Machine-learning estimates, not calculations

P213 PdGa(100) on I4/mcm Fe2B(001)
functional: ML-estimated r²SCAN+rVV10
work of separation: 3.3 J m-2

Ti₅Al₂C₃(0001) [R3̄m] grown on Zr(0001) [P6₃/mmc]
functional: ML-estimated r²SCAN+rVV10
work of separation: 3.7 J m-2

Pnma NiGe(001) on P-3m1 PdTe2(0001)
functional: ML-estimated r²SCAN+rVV10
work of separation: 1.2 J m-2

Gd₂Ti₂O₇(100) [Fd3̄m] grown on ZnAl₂S₄(100) [Fd3̄m]
functional: ML-estimated r²SCAN+rVV10
work of separation: 1.6 J m-2

TiSe₂(0001) [P3̄m1] grown on LaOS(201) [Cmce]
functional: ML-estimated r²SCAN+rVV10
remark: this method failed a lab check: work of separation
work of separation: 0.4 J m-2

Ti₃AlC₂(0001) [P6₃/mmc] grown on Rb₂Se₃(010) [Cmc2₁]
functional: ML-estimated r²SCAN+rVV10
remark: this method failed a lab check: work of separation
work of separation: 2 J m-2

P63/mmc MoTe2(0001) on R-3m RbLuSe2(10-14)
functional: ML-estimated r²SCAN+rVV10
work of separation: 0.3 J m-2

ZrTe₂(0001) [P3̄m1] grown on PtCoO₂(011̄2) [R3̄m]
functional: ML-estimated r²SCAN+rVV10
work of separation: 0.6 J m-2

PdCu₃(110) [Pm3̄m] grown on AgCoO₂(101̄0) [P6₃/mmc]
functional: ML-estimated r²SCAN+rVV10
remark: this method failed a lab check: work of separation
work of separation: 1.7 J m-2

TaRu(101) [P4/mmm] grown on TiO(201̄) [C2/m]
functional: ML-estimated r²SCAN+rVV10
work of separation: 3.4 J m-2

HoS(100) [Fm3̄m] grown on Bi₂S₃(100) [Pnma]
functional: ML-estimated r²SCAN+rVV10
remark: this method failed a lab check: work of separation
work of separation: 1.1 J m-2

Mo₃Ge(111) [Pm3̄n] grown on Pt₆Si₅(001) [P2₁/m]
functional: ML-estimated r²SCAN+rVV10
work of separation: 4.3 J m-2

Nb₄N₅(001) [I4/m] grown on BaSe(100) [Fm3̄m]
functional: ML-estimated r²SCAN+rVV10
remark: this method failed a lab check: work of separation
work of separation: 1 J m-2

Cr₅B₃(001) [I4/mcm] grown on Ba₃GeO(010) [Pnma]
functional: ML-estimated r²SCAN+rVV10
remark: this method failed a lab check: work of separation
work of separation: 1.6 J m-2

Fm-3m ThN(100) on Pnma GeS(100)
functional: ML-estimated r²SCAN+rVV10
remark: this method failed a lab check: work of separation
work of separation: 1.4 J m-2

Cs₂GeF₆(110) [Fm3̄m] grown on RbCaF₃(110) [Pm3̄m]
functional: ML-estimated r²SCAN+rVV10
work of separation: 0.4 J m-2

Pmn21 Cu2HgSiS4(010) on Pna21 ZnSiN2(100)
functional: ML-estimated r²SCAN+rVV10
work of separation: 1 J m-2

NbN(101̄1) [P6̄m2] grown on Co₂MnGa(110) [Fm3̄m]
functional: ML-estimated r²SCAN+rVV10
work of separation: 3.9 J m-2

Ni(110) [Fm3̄m] grown on OsAl₂(101) [I4/mmm]
functional: ML-estimated r²SCAN+rVV10
remark: this method failed a lab check: work of separation
work of separation: 3.9 J m-2

Fm-3m LaBi(100) on Pbcm TlF(100)
functional: ML-estimated r²SCAN+rVV10
remark: this method failed a lab check: work of separation
work of separation: 0.3 J m-2

PtIn₂(111) [Fm3̄m] grown on FeAs₂(001) [Pnnm]
functional: ML-estimated r²SCAN+rVV10
remark: this method failed a lab check: work of separation
work of separation: 1.8 J m-2

P63/mmc Ru(10-10) on Immm CsO(011)
functional: ML-estimated r²SCAN+rVV10
remark: this method failed a lab check: work of separation
work of separation: 0.7 J m-2

ScSe(100) [Fm3̄m] grown on Pd₂B(010) [Pnnm]
functional: ML-estimated r²SCAN+rVV10
work of separation: 1.9 J m-2

Os(0001) [P6₃/mmc] grown on Sr₂NI(0001) [R3̄m]
functional: ML-estimated r²SCAN+rVV10
remark: this method failed a lab check: work of separation
work of separation: 0.4 J m-2